Machine-learning estimates, not calculations

[estimated r²SCAN+rVV10] PrSF(001) covered by AlO2H(100): work of separation (WoS) = 0.37 J/m²